Predictions of a model fitted to DFT for possibly hypothetical materials (not calculations).

formula  space group  case  method  isotopically pure lattice thermal conductivity [W/(m K)]
ZnMn(AsO4)2  C2/m  evaluated at temperature T = 300 K  ML-r2SCAN+U  4